Estimated by a model fitted to DFT

Calculations on the +1 state of Co(i) in Al2O3 (θ-phase) with ML-r2SCAN yield a diffusion barrier of 0.29 eV. Calculations on vacancy-mediated Nb_C (V_C partner), q = +2 in SiC (3C) with ML-predicted r2SCAN yield a migration barrier of 5.73 eV.